ordered Cd₀.₇₅Zn₀.₂₅Se [P4̄3m, no. 215], antimony replacing selenium by ML-HSE06 (remark: further charges may be stable) → (+/0) charge transition level above the VBM 0.4 eV